According to ML-DFT-r2SCAN, the (310) surface of Nb3Pt (Pm-3n) has an E_surf of 2.6 J m⁻².
According to ML-DFT-r2SCAN, the (10-14) face of Ti2TaO2N (P-6m2) has an E_surf of 2.0 J m⁻².
At the ML-r²SCAN+rVV10 level, the (10-11) surface of Zr4C2PS (P-6m2) shows an E_surf of 2.2 J m⁻².
At the ML-r²SCAN+rVV10 level, the (001) face of Fe38Si33 (P-4m2) shows an E_surf of 2.3 J m⁻².
According to ML-r²SCAN+rVV10, the (110) face of CsScSe2 (Cmc21) has an E_surf of 0.4 J m⁻².
According to ML-r²SCAN+rVV10, the (11-23) face of Mg3NiTe4 (R3m) has an E_surf of 0.5 J m⁻².
At the ML-DFT-r2SCAN level, the (010) face of BeTbNb2O3N3 (Pmc21) shows an E_surf of 1.3 J m⁻².
According to ML-DFT-r2SCAN, the (001) face of SrY3Cr2Ru2O12 (P1) has an E_surf of 1.5 J m⁻².